Neural-network predictions.

We ran ML-r2SCAN on Sr2Pt2Sn3 in C2/m and found that its formation energy from the elements is -0.78 eV per atom.

We ran ML-HSE06 on the (102) CaAg₂TiS₄ surface in I4̄2m (from the bulk band edges) and found that its valence band maximum below the vacuum level is 6.22 eV.

When the (0001) CaGa₂As₂ surface in P6₃/mmc is calculated with ML-r2SCAN, the specific surface energy is 0.94 J/m^2.

When V₃Rh/Si(110), with interfacial Se is calculated with ML-r2SCAN with HSE06 band edges (remark: this method failed a lab check), the electron barrier height is 0.44 eV.

When the (110) InNi₁₅Sn₄ surface in Imma is calculated with ML-r2SCAN, the vacuum work function is 4.43 eV.

We ran ML-r2SCAN+rVV10 with HSE06 band edges on a tetragonal CoPt(100)/trigonal MgO₂H₂(0001) stack, lattice match 2 (remark: this method failed a lab check) and found that its electron barrier height is 3.22 eV.

When Zn₂(VO₄)(OH) in P1̄ is calculated with ML-HSE06, the estimated E_gap is 4.55 eV.

When amorphous As61Ta35Sc4 oxide is calculated with an ML model of a learned potential, the density ρ is 4.81 g cm⁻³.

We ran ML-HSE06 on La₆SIBr₇ in P3̄m1 and found that its estimated E_gap is 0.00 eV.

We ran ML-r2SCAN on the (210) surface of HfTiZnO5 in P21/m (from the bulk band edges) and found that its valence band maximum below the vacuum level is 7.11 eV.

We ran ML-r2SCAN+rVV10 on Ag₂H₁₈PdC₂₄N₁₂ in C2/c and found that its conduction-band effective mass is 7.0 m0.

We ran ML-r2SCAN+rVV10 on a-Si-B-Li-P-O (cation ratio Si:B:Li:P = 51:37:7:5) (remark: a learned potential made the glass) and found that its Young's modulus is 47.2 GPa.

When the silver self-interstitial in Ag₃NbSe₄ in P4̄3m is calculated with ML-DD-RSH-CAM (remark: further charges may be stable), the (+/0) charge transition level above the VBM is 2.06 eV.

We ran ML-r2SCAN on Ti₂ZnAl in P4/mmm and found that its bare plasma frequency ωpl is 4.07 eV.

We ran ML-r2SCAN+rVV10 on the V(110)–IrO₂(110) interface (remark: this method failed a lab check) and found that its work of separation W_sep is 5.43 J/m^2.

When MgAu/diamond(001) is calculated with ML-r2SCAN, the energy per unit interface area is 4.42 J/m^2.